Formula, Space group, Theory, Rms Fermi velocity [×10⁵ m/s]
TaAl7Zn4Si6Sn2, Fmmm, ML-r2SCAN, 6.4
CaLa2SrN, P4/mmm, ML-r²SCAN+rVV10, 3.3
La5HfSi3NiN4, Cmmm, ML-r2SCAN, 4.0
VRh12Ti3, P4/mmm, ML-r2SCAN, 4.6
Ti2Si3, Fdd2, ML-r2SCAN, 3.4
HfTiPd2, Amm2, ML-r2SCAN, 3.2
TbNi27Sb6S7, Pmmm, ML-r2SCAN, 2.3
Sc2IrRh5B2, P4/mbm, ML-r2SCAN, 3.0